Values estimated by a neural network for real and hypothetical materials (not calculations):

Ge25In30Te31Se14 glass | ML-r²SCAN with HSE06's shift (remark: a learned potential made the glass; this method failed a lab check) | predicted Tauc gap: 0.41 eV
Rb2LaNb2O7Cl [P4/mmm, no. 123] | ML-r2SCAN (remark: without LO-TO splitting) | highest zone-center phonon frequency: 917 cm-1
a-SiO2 with a Nb3Mn metal gate | ML-r2SCAN (remark: a learned potential made the glass; this method failed a lab check) | effective work function: 3.93 eV
ZrAu2AsP [P21/m, no. 11], (001) facet | ML-RPBE | adsorption energy of OOH by RPBE: 4.14 eV
Zn2VN3 [Cmc21], Li on Zn's site | ML-r²SCAN with HSE06 band edges (remark: further charges may be stable) | transition level above valence band (0/-1): 0.09 eV
Ti2PtIr [Pmmm, no. 47] | ML-r2SCAN | shear modulus: 90 GPa
Ba3PtGa10Se20 [C2/m, no. 12] | ML-r2SCAN | hole mass: 1.85 m_e
Ca4AuInC2 [Amm2, no. 38] | ML-r2SCAN | formation energy: -0.40 eV/atom
V3ICl7 [P3, no. 143] | ML-r²SCAN+U+rVV10 | formation energy: -1.37 eV/atom
BeHfO3 [Pm-3m, no. 221] | ML-r2SCAN | hole mass: 1.09 m_e
K2OsCl5F [I4mm, no. 107] | ML-r²SCAN+rVV10 | hole mass: 2.55 m_e
NbV3Pd12 [P4/mmm, no. 123] | ML-r²SCAN, from the Fermi surface | mean plasma frequency: 2.73 eV
copper (Cu) [P63/mmc, no. 194], single antimony impurity atom | ML-r2SCAN | heat of solution from its element: 0.76 eV
film of Hf5Ga3 on Cd2SeTe(001) | ML-r²SCAN with HSE06 band edges (remark: this method failed a lab check) | electron barrier: -0.07 eV
a-SiO2 with a Fe3Hf metal gate | ML-r2SCAN (remark: a learned potential made the glass; this method failed a lab check) | effective work function: 3.93 eV
Ag2Mg2ThSiO4(AsO4)2 [I41/acd, no. 142], temperature: 300 | ML-r2SCAN | mean lattice thermal conductivity with one isotope of each element at 300 K by the Boltzmann equation in r2SCAN: 1.78 W/(m K)
Mg in the W matrix (T = 700 K) | ML-r2SCAN | free energy of segregation to grain boundaries: -0.75 eV
Mg8ZnS9 [Cmmm, no. 65], temperature: 300 | ML-r2SCAN | mean lattice thermal conductivity with one isotope of each element at 300 K by the Boltzmann equation in r2SCAN: 5.8 W/(m K)
LaIrS3 [Pnma, no. 62] | ML-GW (G0W0 from r²SCAN) | predicted band gap: 1.38 eV
SrSnWO6 [P-31c, no. 163] | ML-PBEsol+U | electronic permittivity: 4.06
SrHf0.5Ti0.5O3/La0.5Bi0.5In0.5Y0.5O3 heterostructure grown on SrHf0.75Ti0.25O3(001) | an ML model of a dielectric-dependent hybrid+SOC (remark: this method failed a lab check) | electron barrier from the first layer into the second: 0.40 eV
Mg3In [R-3m, no. 166], neutral In monovacancy (VIn), indium chemical potential at its upper limit | ML-r2SCAN | formation energy: 1.12 eV
W2MoTe2Se4 [Pmmm, no. 47] | ML-r²SCAN+rVV10 | mean electron effective mass: 0.53 m_e
Cu7HgW8O32 [C2, no. 5] | ML-r²SCAN+U+rVV10 | shear modulus: 51 GPa
SrCaAl4Ir4 [P4/nmm] | ML-r2SCAN (remark: without LO-TO splitting) | highest zone-center phonon frequency: 395 cm-1
Cu2ZnSiTe2Se2 [C2, no. 5] | ML-r²SCANh | static dielectric constant: 10.8
CoAl(110) in contact with Ga2O3(100) (β-gallia structure) | ML-r²SCAN+rVV10 with HSE06 band edges | electron barrier: 0.31 eV
body-centered cubic niobium, single copper impurity atom | ML-r2SCAN | heat of solution from its element: 0.46 eV
K2Cu3P4O12 [C2/m] | ML-r2SCAN | hole mass: 6.2 m_e
AlP/In0.8125Ga0.1875As0.0625P0.9375 heterostructure grown on Ge(110) | ML-HSE06+SOC (remark: this method failed a lab check) | hole barrier from the first layer into the second: -0.65 eV
film of GdSi2 on AlAs(110) | ML-r2SCAN | interface energy: -0.05 J/m²
TiV4Ga6Sn2O8 [R3] | ML-r²SCAN+U+rVV10 | predicted band gap: 0.00 eV